Estimates only: a machine-learned model predicted what each named method would give, and no value below is a calculation or measurement. Some random noise has been added.

Going by ML-predicted HSE06, the attachment energy (one extra neutral interstitial joining a neutral cluster, positive if bound) for the complex formed when Co at an interstitial site joins a dopant-vacancy complex of composition Ga3V in Si (Fd-3m) should be about 1.8 eV.
The value we adopt for the ML-predicted r2SCAN relaxed work of separation (impurity left on the energetically preferred surface) of the Rh(111)/MgO(110) (rock salt structure) interface with B at 12.1 atoms per nm² (remark: not checked against measurements) is 2.0 J/m².
Checked the ML-predicted HSE06 total binding energy (fully separated minus clustered, neutral charge states throughout) for the vacancy-dopant cluster SeSb2V in germanium and got 5.12 eV.
The value we adopt for the ML-predicted r2SCAN relaxed film-substrate work of separation of Cr(110) in contact with LiCl(001) (rock salt structure) across an interface containing 12.3 atoms/nm² of N (remark: not checked against measurements) is about 0.22 J/m2.
